Every entry in this file is a machine-learned estimate of what the listed functional would return, not a calculated or measured result. Some random noise has been added.

The value we adopt for the surrogate HSE06 sequential binding energy (energy with which the preformed neutral cluster holds one further neutral interstitial) of an interstitial Cl atom added to a single Mg3V defect in diamond cubic Si (Fd-3m) is 4.3 eV.
Estimated association energy for neutral defects (> 0 is attractive) for P_O–W_i in HfO2 (hafnia) (Pca21) (surrogate HSE06): about 4.3 eV.
In the surrogate HSE06 description of the SnSV complex in diamond cubic Si (Fd-3m), the overall cluster binding energy (all species neutral, positive when more stable than the fully separated parts) is about 4.1 eV.
If you need the interfacial dopant segregation energy for a single Te atom replacing Si where Hf3Ge2 meets Si(001) (remark: an idealized interface), surrogate r2SCAN gives -2.0 eV.
The surrogate r2SCAN value of the work of adhesion (energy per area to part the interface into relaxed surfaces, leaving the impurity where the energy is lower) for W2C(111) (ζ-Fe2N structure) covered first with an amount of F equivalent to 0.60 ML and then with Sn(100) (remark: not checked against measurements) is 0.4 J m⁻².
In the surrogate HSE06 description of interstitial Al next to interstitial Ru in diamond cubic Si (Fd-3m), the pair binding energy (isolated defects minus complex) for neutral pair from neutral constituents is 1.1 eV.
For a system consisting of interstitial Hf located at the SiGe(001)/Mg boundary (remark: an idealized interface), the surrogate r2SCAN best-site segregation energy (interface minus semiconductor interior) is -3.0 eV.
According to surrogate HSE06, the pairing energy (isolated defects minus complex) for neutral pair from neutral constituents for a nearest-neighbor Ni<sub>i</sub>–Mn<sub>i</sub> pair in monoclinic ZrO<sub>2</sub> (#14) equals 0.21 eV.
We consider Ru on Ge's site next to interstitial W in zinc-blende SiGe (F-43m, an ordered alloy), for which the surrogate HSE06 binding energy (positive if they attract) (between neutral defects) is 1.55 eV.
For a system consisting of substitutional Te at the interface between ScNi2Ga (relaxed from COD 1523490) and Si(001) (remark: an idealized interface), the surrogate r2SCAN dopant segregation energy (positive if the dopant prefers the semiconductor interior to every interface site) is -1.7 eV.
For reference, the surrogate HSE06 binding energy (positive if they attract) (between neutral defects) for the Fᵢ-Zr_Cd complex in zinc-blende CdTe is 3.0 eV.
